Surrogate-model predictions

Within ML-estimated r2SCAN+rVV10, P-6m2 WN(0001) on P-6m2 WC(10-11) is found to have an interfacial work of separation of 6.11 J m⁻².
Pb(111) on Ta-ended Ta2N(0001) (ε-Fe2N structure) was studied in ML-estimated r2SCAN+rVV10 (remark: this method has passed no lab check, and failed one on pairs that react), where its interfacial work of separation equals 2.71 J m⁻².
Within ML-estimated r2SCAN+rVV10, AcH$_{2}$(110) on Nb$_{3}$Au(110) is found to have an interfacial work of separation of 2.13 J m⁻².
TiSi(110) on HoHg(110) was studied in ML-estimated r2SCAN+rVV10, where its interfacial work of separation equals 2.5 J m⁻².
Pnma SrNbO3(010) on Pnma Ru2Si(001) was studied in ML-estimated r2SCAN+rVV10, where its interfacial work of separation equals 2.79 J m⁻².
NiB(111) on Pt(100) was studied in ML-estimated r2SCAN+rVV10, where its interfacial work of separation equals 4.3 J m⁻².
ZnSnSb$_{2}$(110) on cubic ZnS(110) was studied in ML-estimated r2SCAN+rVV10, where its interfacial work of separation equals 0.43 J m⁻².
Pt(100) on AgAlSe$_{2}$(110) was studied in ML-estimated r2SCAN+rVV10 (remark: this method failed a lab check: work of separation), where its interfacial work of separation equals 2.29 J m⁻².
P63/mmc Zr(0001) on I-42d AgAlSe2(103) was studied in ML-estimated r2SCAN+rVV10 (remark: this method failed a lab check: work of separation), where its interfacial work of separation equals 2.5 J m⁻².
CrO$_{2}$(101) on ZrTe$_{3}$(001) was studied in ML-estimated r2SCAN+rVV10, where its interfacial work of separation equals 0.59 J m⁻².
WP$_{2}$(021) on Zr(0001) was studied in ML-estimated r2SCAN+rVV10, where its interfacial work of separation equals 4.43 J m⁻².
SrTiO$_{3}$(110) on MgNb$_{2}$O$_{6}$(010) was studied in ML-estimated r2SCAN+rVV10, where its interfacial work of separation equals 1.44 J m⁻².
Within ML-estimated r2SCAN+rVV10, Mg$_{2}$Sn(110) on RbCl(100) is found to have an interfacial work of separation of 0.34 J m⁻².
Within ML-estimated r2SCAN+rVV10, ZrPtGe(100) on LuS(100) is found to have an interfacial work of separation of 2.11 J m⁻².
P63/mmc Dy(0001) on Cmcm NbB(001) was studied in ML-estimated r2SCAN+rVV10, where its interfacial work of separation equals 3.6 J m⁻².
P63/mmc Dy(0001) on F-43m SiGe(110) was studied in ML-estimated r2SCAN+rVV10 (remark: this method failed a lab check: work of separation), where its interfacial work of separation equals 2.97 J m⁻².
LiBr(100) on NiO(100) was studied in ML-estimated r2SCAN+rVV10, where its interfacial work of separation equals 0.5 J m⁻².
HfN(100) on Zn(0001) was studied in ML-estimated r2SCAN+rVV10, where its interfacial work of separation equals 1.77 J m⁻².
I4/mmm Pt2Si(100) on Fm-3m DyH2(111) was studied in ML-estimated r2SCAN+rVV10, where its interfacial work of separation equals 2.63 J m⁻².
Within ML-estimated r2SCAN+rVV10, TiAl(110) on VB$_{2}$(10$\bar{1}$1) is found to have an interfacial work of separation of 3.7 J m⁻².
Within ML-estimated r2SCAN+rVV10, Fm-3m Al(111) on I4/mmm Li2CN2(101) (remark: this method failed a lab check: work of separation) is found to have an interfacial work of separation of 0.42 J m⁻².
Within ML-estimated r2SCAN+rVV10, Fd-3m LuRh2(110) on P4/mbm RbAlF4(001) (remark: this method failed a lab check: work of separation) is found to have an interfacial work of separation of 0.28 J m⁻².
Within ML-estimated r2SCAN+rVV10, TaGe$_{2}$(10$\bar{1}$0) on ScGe$_{2}$(010) is found to have an interfacial work of separation of 2.61 J m⁻².
PrBr$_{3}$(11$\bar{2}$0) on AlTaO$_{4}$(010) was studied in ML-estimated r2SCAN+rVV10, where its interfacial work of separation equals 0.27 J m⁻².